Surrogate-model predictions for real and hypothetical materials

formula & space group & case & method & site-exchange energy for two neighboring atoms [eV] \\
\hline
VMnRh₆ & P4/mmm & Rh–V antisite pair, charge: 0 & ML-r²SCAN & 0.48 \\
Li₂SbNbO₆ & R3 & Nb–Sb antisite pair, charge: 0 & ML-r²SCAN & 0.06 \\
Cs₂RaNb₂O₇ & C2/m & Cs–Ra antisite pair, charge: 0 & ML-r²SCAN & 0.89 \\
Nb₂Co₂₁B₆ & Fm-3m & Nb–Co antisite pair, charge: 0 & ML-r²SCAN & 1.00 \\
BaAlGe3 & Fmm2 & Ge and Ba on each other's sites, charge: 0 & ML-r²SCAN & 3.16 \\
Zr3Ge & P42/n & Ge and Zr on each other's sites, charge: 0 & ML-r²SCAN & 3.06 \\
Ni₂Zn₃ & P-3m1 & Zn–Ni antisite pair, charge: 0 & ML-r²SCAN & 0.61 \\
Mg₂ZnAl₂ & C2/c & Al–Zn antisite pair, charge: 0 & ML-r²SCAN & 0.04 \\
Cu2Y2O5 & Pna21 & Cu and Y on each other's sites, charge: 0 & ML-r²SCAN & 2.11 \\
AgCd₂AlTe₄ & I-42m & Ag–Cd antisite pair, charge: 0 & ML-r²SCAN+rVV10 & 0.24 \\
MgS & P6₃mc & S–Mg antisite pair, charge: 0 & ML-r²SCAN & 7.19 \\
GaSiP₃ & Pnma & Ga–Si antisite pair, charge: 0 & ML-r²SCAN & 0.82 \\
Li₄InF₇ & F-43m & Li–F antisite pair, charge: 0 & ML-r²SCAN & 3.70 \\
SrNiOs₂ & Cmcm & Ni–Os antisite pair, charge: 0 & ML-r²SCAN & 0.40 \\
Hf₂NbMn₃ & P2₁/m & Hf–Nb antisite pair, charge: 0 & ML-r²SCAN & 0.00 \\
Sc₄TaGe₅ & P4/mmm & Sc–Ta antisite pair, charge: 0 & ML-r²SCAN & 0.12 \\
AgInSi₂O₆ & C2/c & Ag–Si antisite pair, charge: 0 & ML-r²SCAN & 4.46 \\
wurtz-stannite Cu₂MgSiS₄ & - & Cu–Mg antisite pair, charge: 0 & ML-r²SCAN & 0.35 \\
La₄TaN₅ & I4/m & La–Ta antisite pair, charge: 0 & ML-r²SCAN & 1.35 \\
LaNiB & I4₁md & Ni–B antisite pair, charge: 0 & ML-r²SCAN & 0.63 \\
TiPd5Sb & P4/mmm & Sb and Pd on each other's sites, charge: 0 & ML-r²SCAN & 1.80 \\
Sr₃O₂(SO₄) & Ccce & S–O antisite pair, charge: 0 & ML-r²SCAN+rVV10 & 3.77 \\
NiS2 & Cmce & S and Ni on each other's sites, charge: 0 & ML-r²SCAN & 3.58 \\
BeSiN₂ & I-42d & Be–Si antisite pair, charge: 0 & ML-r²SCAN & 2.06 \\